cubic Rb$_{2}$KTlCl$_{6}$ [Fm-3m] by ML-hybrid DFT (HSE06) → predicted least direct gap 3.93 eV
rhombohedral SrCoAgAu [R3m] by ML-DFT (r2SCAN) → least unscreened plasma energy over polarisations 2.28 eV
RbAgLu2Cl8 [P-3] by ML-r2SCAN+rVV10 shifted to the HSE06 gap → onset of direct absorption at 1 per μm 5.59 eV
Ba6HoSc(BO3)6 [R-3] by ML-r2SCAN shifted to the HSE06 gap → onset of direct absorption at 1 per μm 6.55 eV